According to ML-r2SCAN+rVV10, hexagonal MoTe<sub>2</sub>(0001) with an orthorhombic Ca<sub>2</sub>Ge(011) overlayer, fit 2 (remark: this method failed a lab check) has a work of separation of 0.63 J/m².
At the ML-r2SCAN with HSE06 band edges level, NbSi<sub>2</sub>/GaN(10-10) (remark: this method failed a lab check) shows an electron barrier of 0.68 eV.
At the ML-r2SCAN+rVV10 level, non-crystalline SiO<sub>2</sub>-B<sub>2</sub>O<sub>3</sub>-Y<sub>2</sub>O<sub>3</sub> (20.7 mol% B<sub>2</sub>O<sub>3</sub> and 17.2 mol% Y<sub>2</sub>O<sub>3</sub>, balance SiO<sub>2</sub>) (remark: a learned potential made the glass) shows a density of 3.06 g/cm³.
At the ML model of a learned potential level, non-crystalline SiO<sub>2</sub>-Al<sub>2</sub>O<sub>3</sub>-Sc<sub>2</sub>O<sub>3</sub> (14.5 mol% Al<sub>2</sub>O<sub>3</sub> and 11.3 mol% Sc<sub>2</sub>O<sub>3</sub>, balance SiO<sub>2</sub>) shows a density of 2.54 g/cm³.
According to ML-r2SCAN with HSE06 band edges, ScPd/GaN(10-10) (remark: this method failed a lab check) has an electron barrier of 0.66 eV.
At the ML-r2SCAN with HSE06 band edges level, YSn3 on ZnS(001) (remark: this method failed a lab check) shows an electron barrier of 0.92 eV.
According to ML-r²SCAN, CuHg<sub>2</sub>PI<sub>4</sub> (I-4, tetragonal) (remark: without LO-TO splitting) has a highest zone-center phonon of 348 cm-1.
At the ML-r2SCAN with HSE06 band edges level, the O self-interstitial (O<sub>i</sub>) in VO(AsO<sub>4</sub>) (P4/n, tetragonal) (remark: further charges may be stable) shows a transition level above valence band (+1/0) of 1.89 eV.